- LiIO$_{4}$·3H$_{2}$O (P6$_{3}$mc), (20$\bar{2}$1) face: ML-DFT (r2SCAN) ionisation energy 7.29 eV